compound	space group	case	theory	remark	result
Ca3V2O3S4	C2/c	-	ML-r2SCAN	-	hole effective mass m_h* 3.10 m_e
TiS deposited on ZnTe(001)	-	-	ML-r2SCAN	-	interface energy per unit area 0.62 J/m2
monolayer HfS2 on Nb(110)	-	-	ML-r²SCAN+rVV10	-	unrelaxed W_sep 2.47 J/m2
amorphous lanthanum hafnium zirconium oxide (La0.62Hf0.23Zr0.15O1.69)	-	-	ML-r²SCAN with HSE06's shift	a learned potential made the glass; this method failed a lab check	estimated band gap energy by the Tauc method 5.23 eV
Sb(0001) contact to MoSi2N4 monolayer	-	-	ML-r²SCAN+rVV10	-	unrelaxed W_sep 0.24 J/m2
SmGdFe2Co5B3	Cmmm, orthorhombic	-	ML-PBEsol	-	bulk modulus 188 GPa
Cr(110) in contact with NaF(001) (rock salt type)	-	-	ML-r²SCAN+rVV10	this method failed a lab check	interfacial work of separation 0.40 J/m2
NbRh5Ga4	P4/mmm, tetragonal	-	ML-r2SCAN	-	elastic shear modulus 93 GPa
SnAs2O4	P21/c, monoclinic	-	ML-HSE06, on the structure from r²SCAN	-	electronic contribution to the dielectric constant 3.99
BaMgH3Br(110) slab	Pnma, orthorhombic	-	ML-r2SCAN	-	E_surf 0.36 J/m2
CoHf2	P-1, triclinic	-	ML-r2SCAN	-	ΔH_f -0.20 eV per atom
Al0.6875Ga0.3125As0.4375P0.5625/InxGa1−xP (x = 0.625) heterojunction, strained to GaP0.9375Sb0.0625 (001)	-	-	ML-HSE06 with spin–orbit coupling	this method failed a lab check	conduction band step from Al0.6875Ga0.3125As0.4375P0.5625 to In0.625Ga0.375P 0.10 eV
Ga7Te10(0001) slab	R32, rhombohedral	from the bulk band edges	ML-r²SCAN+rVV10	-	ionization energy 5.22 eV
Y2PdGe6	C2/m	-	ML-r²SCAN, quasi-harmonic to first order	-	r2SCAN-calculated average linear thermal expansivity at T = 300 K 11.6 ppm/K
Ni(001) in contact with NaCl(001) (rock salt type)	-	-	ML-r²SCAN+rVV10 with HSE06 band edges	-	n-type barrier height 2.39 eV
β-Al0.75In0.5Ga0.75O3/β-AlGaO3 heterojunction, strained to β-Al0.75In0.5Ga0.75O3 (010)	-	-	an ML model of a dielectric-dependent hybrid with spin–orbit coupling	this method failed a lab check	conduction band step from β-Al0.75In0.5Ga0.75O3 to β-AlGaO3 0.97 eV
MgMnScO4	P31m	neutral Sc vacancy, Sc-rich	ML-r²SCAN+U	-	formation energy E_f 10.30 eV
Zn2GeSnP4	I-4	-	ML-HSE06	-	electronic contribution to the dielectric constant 9.8
NiIBrO6(001) slab	P21, monoclinic	-	ML-r²SCAN+U+rVV10	-	ionization energy 7.44 eV
Suzuki phase Na6CdCl8	-	S substituting for Cl	ML-HSE06	further charges may be stable	acceptor ionization energy (0/-1) 2.53 eV
alpha-praseodymium metaborate	-	-	ML-r2SCAN	without LO-TO splitting	maximum zone-center phonon frequency (no LO-TO splitting) 1450 cm⁻¹
AlTaO4 (aluminum tantalate)	I41md, tetragonal	interstitial H atom	ML-DD-RSH-CAM	further charges may be stable	acceptor ionization energy (0/-1) 5.36 eV
CrCuS2(001) slab	Pnma, orthorhombic	from the bulk band edges	ML-r²SCAN+rVV10	-	ionization energy 5.51 eV
rhombohedral Ga2O3(10-11)/LuTaO4(010) heterostructure	-	-	ML-r²SCAN+rVV10 with HSE06 band edges	-	valence band step from LuTaO4 to Ga2O3 -0.08 eV
TcFe on amorphous ZrO2	-	-	ML-r2SCAN	a learned potential made the glass	rigid work of separation 2.62 J/m2
Sr2CaMn7AgSn6	P21	-	ML-r2SCAN	-	unscreened plasma frequency 1.29 eV
ordered Cs1.75K0.25MnO2(001) slab	P21/m, monoclinic	from the bulk band edges	ML-HSE06	-	ionization energy 2.08 eV
Ca3Y4Bi2O12	Pmm2	-	ML-r2SCAN	-	ε_elec from r2SCAN 4.41
Ag(111) in contact with Li2CO3(001) (zabuyelite type)	-	-	ML-r²SCAN+rVV10	this method failed a lab check	interfacial work of separation 0.39 J/m2
Li14Sc2Sn7Ge8S32(011) slab	Imma, orthorhombic	from the bulk band edges	ML-HSE06	-	ionization energy 5.23 eV
Pb4Y6O13	I-43m, cubic	-	ML-HSE06	-	ΔH_f -2.69 eV per atom
largely disordered Hf3La electrode on a-HfSiO4	-	-	ML-r2SCAN	a learned potential made the glass; this method failed a lab check	eWF 3.67 eV